Rough figures, taken from calculations and perturbed at random

Task: estimate the approximate HSE06 result for La on Zr's site next to Y on Zr's site in zircon (ZrSiO4).
Answer: transition level for 0/-1 relative to the VBM -0.04 eV